Estimated by a model fitted to DFT

Task: estimate the surrogate HSE06 result for an extra, interstitial Cr atom beside Se on the N site in β-Si3N4.
Answer: binding energy (positive if they attract) (between neutral defects) 1.24 eV

Q: What does surrogate HSE06 give for the As-on-O substitution directly beside a single Li interstitial in monoclinic HfO2?
A: The fixed-charge binding energy for As_O(-1) + Li_i(+1) → As_O–Li_i(0) is 0.53 eV.

Task: estimate the estimated HSE06 result for one Ga atom in place of a host In atom as a nearest neighbour of the Se_P substitutional defect in zinc-blende InP in F-43m.
Answer: fixed-charge binding energy (q = +1) -0.01 eV

Q: What does surrogate HSE06 give for the F_O-Te_O pair in α-Al2O3 in R-3c (remark: shallow levels aren't counted)?
A: The thermodynamic +1/-1 level above the valence band is 7.06 eV.

Q: What does ML-predicted HSE06 give for B on Si's site next to Hf on Si's site in α-quartz SiO2 in P3221?
A: The binding energy when E_F lies at the conduction band's bottom is 0.3 eV.

Task: estimate the ML-predicted HSE06 result for the C_O substitutional defect and a single K interstitial side by side in bixbyite Sc2O3.
Answer: stabilization energy of the pair in C_O(-1) + K_i(+1) → C_O–K_i(0) 0.65 eV

Task: estimate the surrogate HSE06 result for a nearest-neighbor pair of interstitial nickel and gallium at an oxygen site in C-type Y2O3.
Answer: reaction energy gain for Ga_O(-1) + Ni_i(0) → Ga_O–Ni_i(-1) 0.88 eV

Task: estimate the ML-predicted HSE06 result for the Mo_W-Mo_W complex in bulk 2H-WS2.
Answer: energy released by the reaction Mo_W(0) + Mo_W(0) → Mo_W–Mo_W(0) -0.17 eV

Task: estimate the ML-estimated HSE06 result for the F_O-Be_i complex in litharge-type SnO.
Answer: charge-conserving binding energy for F_O(+1) + Be_i(+2) → F_O–Be_i(+3) -0.41 eV

Task: estimate the estimated r2SCAN result for migration of interstitial Ta in AlN in P63mc (wurtzite, charge 0).
Answer: kinetic barrier to long-range diffusion 1.51 eV

Q: What does ML-HSE06 give for a complex of a F_i interstitial and a Fe_i interstitial in diamond cubic Si in Fd-3m?
A: The binding energy for F_i(+1) + Fe_i(+1) → F_i–Fe_i(+2) is -0.18 eV.

Q: What does estimated HSE06 give for the S_As-Ti_Ga pair in zinc-blende GaAs?
A: The fixed-charge binding energy (q = +2) is -0.37 eV.

Q: What does estimated HSE06 give for a C atom occupying an O site next to W substituting for Zr in monoclinic ZrO2 (remark: shallow levels aren't counted)?
A: The ε(0/-1) above the valence band maximum is 4 eV.

Task: estimate the ML-r2SCAN result for the In_Si–V_Si complex [-1] in 4H-SiC.
Answer: migration barrier 4.89 eV

Q: What does ML-predicted HSE06 give for F on Te's site next to Na on Zn's site in zinc-blende ZnTe?
A: The binding energy (Fermi level at mid-gap) is 1.25 eV.

Q: What does ML-predicted r2SCAN give for the -1 state of Cl_i in Ge in Fd-3m (diamond-cubic)?
A: The diffusion barrier is 1.16 eV.

Task: estimate the ML-HSE06 result for Mn_i(+1) in BAs (zinc-blende).
Answer: migration barrier 1.8 eV

Task: estimate the ML-estimated HSE06 result for a potassium interstitial defect paired with a vanadium interstitial defect in cubic boron nitride.
Answer: binding energy (positive if bound) for K<sub>i</sub>[+1] + vanadium<sub>i</sub>[+1] -> (K<sub>i</sub>–vanadium<sub>i</sub>)[+2] -0.14 eV

Task: estimate the ML-HSE06 result for substitutional zirconium on the calcium sublattice next to substitutional zirconium on the calcium sublattice in fluorite CaF2 (remark: shallow levels aren't counted).
Answer: 0/-1 level relative to the VBM 8.87 eV

Q: What does ML-predicted r2SCAN give for C migration by the vacancy mechanism in CdTe in F-43m (zinc-blende, on Cd's site, paired with a vacancy of Cd, charge -2)?
A: The migration enthalpy is 1.87 eV.

Task: estimate the surrogate r2SCAN result for Ga interstitial in charge state +3 in LaAlO3 (rhombohedral).
Answer: migration energy 0.89 eV

Task: estimate the ML-HSE06 result for a nearest-neighbor pair of a Bi_Si substitution and As in place of one Si atom in zinc-blende SiGe in F-43m (an ordered alloy) (remark: shallow levels aren't counted).
Answer: distance of the +2/0 level below the conduction band 0.35 eV

Task: estimate the surrogate r2SCAN result for P migration by the interstitial mechanism in MgO in Fm-3m (rock-salt, charge +1).
Answer: migration enthalpy 1.46 eV

Q: What does surrogate r2SCAN give for Zr hopping via vacancies in GaP in F-43m (zinc-blende, on Ga's site, paired with a vacancy of Ga, charge -2)?
A: The energy barrier for diffusion (excluding formation) is 2.13 eV.